Surrogate-model predictions

crystal	system	theory	remark	0/-2 level relative to the VBM [eV]
monoclinic HfO2	interstitial F atom paired with the Cu interstitial at nearest-neighbour distance	ML-HSE06	shallow levels aren't counted	5.06